These notes report only estimates from a machine-learned model of what the named methods would give, not calculations or measurements. Some random noise has been added.

The ML-estimated hybrid DFT (HSE06) functional places the Eb (positive if bound) for neutral defects for the (Vac_Al–In_Al) defect complex in rhombohedral perovskite lanthanum aluminum oxide at 0.1 eV.
This section concerns interstitial Nb next to interstitial Ti in zinc-blende GaAs (F-43m), whose binding energy (positive if they attract) (between neutral defects) in ML-estimated hybrid DFT (HSE06) is 1.2 eV.
In this work, the binding energy (neutral defects, energy cost of separating the pair) for a Sn–Mn defect pair (Sn<sub>Si</sub>–Mn<sub>i</sub>) in 3C-silicon carbide at the ML-estimated hybrid DFT (HSE06) level is about 0.3 eV.
The value we adopt for the ML-estimated hybrid DFT (HSE06) association energy (energy released on pairing, with all species neutral) of the Cl adatom next to the Li adatom in 1L-MoSe2 is 2.6 eV.
ML-estimated hybrid DFT (HSE06) E_bind (positive = bound) for neutral defects for an Au–Nb defect pair (Au_{Mo}–Nbᵢ) in molybdenite (MoS₂) (P6₃/mmc, no. 194): 5.1 eV.
The ML-estimated hybrid DFT (HSE06) number for the E$_{bind}$ (neutral defects, > 0 is attractive) of a Se–Ge defect pair ($\mathrm{Se_{As}}$–$\mathrm{Ge_{Ga}}$) in cubic gallium monoarsenide is -0.2 eV.
